Estimated by a model fitted to DFT

Task: estimate the ML-HSE06 result for a complex of nitrogen at an oxygen site and interstitial copper in polar orthorhombic HfO2.
Answer: energy gain upon N_O(0) + Cu_i(+2) → N_O–Cu_i(+2) 0.51 eV